Machine-learning estimates, not calculations

According to ML-predicted r2SCAN+rVV10, thallium bismuth telluride (0001)/La$_3$TaO$_7$(110) has an interface separation energy of 0.84 J/m2.
According to ML-predicted r2SCAN+rVV10, Na(110) on YAlO3(001) (orthorhombic perovskite structure) (remark: this method failed a lab check: a work of adhesion's change between two substrates) has a work of interfacial separation per unit area of 0.66 J/m2.